monoclinic TiSe2S (P2_1/m)
functional: ML-r²SCAN+rVV10
phonon free energy at 1000 K: -372 meV atom⁻¹

monoclinic BaYZrN3 (barium yttrium zirconium nitride) (P2_1/m)
functional: ML-r²SCAN
phonon free energy at 600 K: -83 meV atom⁻¹

FeBe2H6 (C2/m), neutral Fe vacancy
functional: ML-r²SCAN
change in net magnetic moment per vacancy: 0.018 Bohr magnetons

tetragonal TbTcSi3 (terbium technetium silicide) (I4mm)
functional: ML-r²SCAN
vl: 5.44 km s⁻¹

monoclinic La2NbCd2Cu6Ni6 (C2/m)
functional: ML-r²SCAN
reflectance (λ = 650 nm): 61.4 %

tetragonal intermetallic Hf4MoBi2 (I4/mmm)
functional: ML-r²SCAN
N(EF): 0.64 per eV per atom

PtCoO2(01-12) [R-3m] on an AlF3(10-14) [R-3c] substrate
functional: ML-r²SCAN+rVV10
interfacial dipole shift: -2.42 eV

monoclinic EuSnSbTe3O12 (C2/c)
functional: ML-r²SCAN shifted to the HSE06 gap
birefringence at 589 nm: 0.145